# Approximate values from a learned model (not first-principles results)

formula; symmetry; functional; Abbe number (ν_d)
Ca4Sb2O9; P-3c1; ML-r2SCAN shifted to the HSE06 gap; 42.7
orthorhombic Sm2TiO5; -; ML-r2SCAN shifted to the HSE06 gap; 37.6
Al2(NH3)2C2; C2/m; ML-r2SCAN shifted to the HSE06 gap; 38.9
Na2Ti2O5 (sodium dititanate); I-4m2; ML-r2SCAN shifted to the HSE06 gap; 26.9